Estimated by a model fitted to DFT

SiTe2 (10-10) on top of PrH2 (111) | ML-predicted r2SCAN+rVV10 | interfacial work of separation: 1.37 J/m2
P4mm PbTiO3(100) on Fdd2 PdF4(100) | ML-predicted r2SCAN+rVV10 | interfacial work of separation: 1.55 J/m2
Ibam V6Si5(010) on P4/mmm FePt(101) | ML-predicted r2SCAN+rVV10 | interfacial work of separation: 4.17 J/m2
Cu (110) on top of rhombohedral CuAlO2 (01-12) | ML-predicted r2SCAN+rVV10 (remark: this method failed a lab check: work of separation) | interfacial work of separation: 1.28 J/m2
PaAs (100) on top of HoTl (100) | ML-predicted r2SCAN+rVV10 | interfacial work of separation: 2.28 J/m2
VTc (100) on top of RuB2 (001) | ML-predicted r2SCAN+rVV10 | interfacial work of separation: 5.78 J/m2
Zn (0001) bonded to PdSi (011) | ML-predicted r2SCAN+rVV10 (remark: this method has passed no lab check, and failed one on pairs that react) | interfacial work of separation: 1.71 J/m2
Pm-3m ThRh3(110) on I41/amd CaCrO4(101) | ML-predicted r2SCAN+rVV10 (remark: this method failed a lab check: work of separation) | interfacial work of separation: 2.12 J/m2
AlSb (111)B on top of MnTiO3 (0001) | ML-predicted r2SCAN+rVV10 | interfacial work of separation: 1.41 J/m2
Ba2TiO4 (001) on top of NaLuS2 (10-14) | ML-predicted r2SCAN+rVV10 | interfacial work of separation: 1.08 J/m2
YPO4 (110) on top of ZrSiO4 (110) | ML-predicted r2SCAN+rVV10 | interfacial work of separation: 1.22 J/m2
NdSe (100) on top of Pt2Si3 (10-10) | ML-predicted r2SCAN+rVV10 | interfacial work of separation: 1.72 J/m2
Ni3Ge (100) on top of BaGeF6 (01-12) | ML-predicted r2SCAN+rVV10 (remark: this method failed a lab check: work of separation) | interfacial work of separation: 0.67 J/m2
ZrSi (001) on top of Sc2C (0001) | ML-predicted r2SCAN+rVV10 | interfacial work of separation: 2.4 J/m2
Ti2GaC (0001) on top of Ga (111) | ML-predicted r2SCAN+rVV10 | interfacial work of separation: 3.62 J/m2
Ca (111) bonded to diamond-structured C (001) | ML-predicted r2SCAN+rVV10 (remark: this method failed its lab check) | interfacial work of separation: 2.74 J/m2
NdMg2 (111) on top of WTe2 (001) | ML-predicted r2SCAN+rVV10 | interfacial work of separation: 1.34 J/m2
I4/m Nb5Te4(110) on Pm-3m LaZn(100) | ML-predicted r2SCAN+rVV10 | interfacial work of separation: 1.59 J/m2
Nd (0001) on top of KAgO (101) | ML-predicted r2SCAN+rVV10 (remark: this method failed a lab check: work of separation) | interfacial work of separation: 0.98 J/m2
hexagonal CuAlO2 (11-20) on top of hexagonal MoS2 (0001) | ML-predicted r2SCAN+rVV10 | interfacial work of separation: 0.46 J/m2
Fm-3m YB12(111) on I4/mmm Pa(101) | ML-predicted r2SCAN+rVV10 | interfacial work of separation: 5.33 J/m2
P6/mmm TiB2(10-12) on Pm-3m TbHg(110) | ML-predicted r2SCAN+rVV10 | interfacial work of separation: 3.05 J/m2
Zr2Se (110) on top of NbTe4 (100) | ML-predicted r2SCAN+rVV10 | interfacial work of separation: 2.27 J/m2
CsH (110) on top of cubic ZrO2 (110) | ML-predicted r2SCAN+rVV10 | interfacial work of separation: 1.1 J/m2